Approximate values: calculated results with some random noise added.

Property: free energy of segregation to grain boundaries; system: Ru in hcp Co at 450 K; approximate DFT (r2SCAN) value: -0.3 eV.
Result for an oxygen divacancy in rutile titanium dioxide (#136) (remark: sensitive to the host's soft mode), approximate hybrid DFT (HSE06) level, metastable transition level below conduction band (+2/+1): about 0.2 eV.
Approximate r²SCAN with HSE06 band edges electron barrier for the Sc3Si5/silicon(100) contact, with interfacial N (remark: this method failed its lab check): 0.16 eV.
As for Si0.46875Ge0.53125/Si on Si0.5Ge0.5(001), the electron barrier from the first layer into the second with approximate HSE06 + spin-orbit coupling comes out at about -0.43 eV.
As for a substitutional C impurity at the N site paired with a substitutional Ge impurity at the Si site in beta-silicon nitride, the lowest energy found relative to the nearest pair (charge -1, 3.3 Å apart) with approximate DFT (r2SCAN) comes out at 0.28 eV.
The predicted conduction offset (film less substrate) for a lead sulfide (110)/praseodymium aluminate (11-20) heterostructure (remark: 4f levels left out), using approximate r²SCAN+rVV10 with HSE06 band edges, is -2.4 eV.
[approximate hybrid DFT (HSE06)] The binding energy (positive if they attract) (between neutral defects) for a substitutional Ge dopant paired with a substitutional P dopant in silicon (Si) is about -0.2 eV.
The hole barrier that approximate r²SCAN with HSE06 band edges assigns to NiGa on InGaP2(001) (remark: this method failed a lab check: a barrier's change between two contacts on one III–V crystal; this method failed a lab check: a barrier's change between two nitrides or other such compounds on Si or Ge) is 0.9 eV.
Approximate DFT (r2SCAN) puts the binding energy (positive if they attract) (Ge_Al(-1) + v_O(0) → Ge_Al–v_O(-1)) for a substitutional Ge impurity at the Al site paired with an O vacancy defect in α-aluminum oxide (remark: Ge_Al–v_O can rearrange into a lower defect) at 1.67 eV.
With the approximate hybrid DFT (HSE06) functional, the transition level above valence band (+1/0) for F on O's site next to La on Hf's site in HfO2 (Pca21) works out to about 1.2 eV.
Here the binding energy (positive if they attract) (Mg_Al(0) + Si_Al(+1) → Mg_Al–Si_Al(+1)) for Mg on Al's site next to Si on Al's site in wurtzite AlN (P63mc) is given by approximate hybrid DFT (HSE06) as 0.16 eV.
Density functional theory with approximate DFT (r2SCAN) puts the migration barrier (in all three dimensions) for vacancy-assisted diffusion of substitutional Mg on Zn sites in zinc-blende ZnS (q=-2) at about 1.1 eV.
The transition level above valence band (0/-2) that approximate hybrid DFT (HSE06) assigns to a substitutional Si impurity at the La site paired with a substitutional Zr impurity at the La site in hexagonal lanthana (#164) (remark: the host may rearrange around Si_La–Zr_La(0); the host may rearrange around Si_La–Zr_La(-2)) is 4.5 eV.
Evaluating the segregation energy (from the interior of In0.5Ga0.5As) for Bi substituting for As or P at the In0.5Ga0.5As/InP(001) interface (1.43 x 10^14 cm^-2) with approximate DFT (r2SCAN) gives 0.08 eV.
With the approximate r²SCAN+rVV10 with HSE06 band edges functional, the conduction offset (film less substrate) for P-43m Cu3VSe4(110) on Fd-3m ZnAl2O4(110) works out to -1.46 eV.
Based on approximate hybrid DFT (HSE06), the binding energy (positive if they attract) (between neutral defects) for a substitutional Y impurity at the Al site paired with the N self-interstitial in aluminum nitride (AlN) is estimated at 0.7 eV.
